ordered GeS$_{0.25}$Se$_{0.75}$ [Pmn2$_1$] by ML-r2SCAN+rVV10 => cohesive energy with spin-orbit coupling 3.54 eV/atom
La$_4$Zn$_2$Fe$_3$Co$_5$Cu$_8$P$_6$ [P3m1] by ML-r2SCAN meta-GGA => cohesive energy with spin-orbit coupling 4.35 eV/atom